At 300 K, Rb$_{0.18}$CuSb$_{0.82}$S$_2$ has an ML-estimated fundamental gap of 2.67 eV. At 300 K, PrInV$_2$O$_8$ has an ML-estimated fundamental gap of 3.01 eV. At 300 K, SrAgAs$_2$ has an ML-estimated compression modulus of 54 GPa. At 300 K, Pb0.68Sn0.32Se has an ML-estimated static dielectric constant of 311. At 300 K, Cd2Si has an ML-estimated compression modulus of 77 GPa. At 300 K, KSbAg2Te4 [Ama2] has an ML-estimated fundamental gap of 1.32 eV. At 300 K, Sr3AsClO4 (P213) has an ML-estimated lattice constant a of 6.48 Å. At 300 K, RbAsCSe has an ML-estimated melting temperature of 665 K.